## Y4Cu4Si3 (space group Cmcm)
ML-r²SCAN results
formation enthalpy: -0.59 eV atom⁻¹